A fitted model's guesses for materials that may not exist

Zr3MoWSe3O9 in Pmm2, #25 / ML-r2SCANh / static dielectric constant ε_0: 18.4
RhAsO4 in P43, #78 / ML-r2SCAN+U / static dielectric constant ε_0: 11.0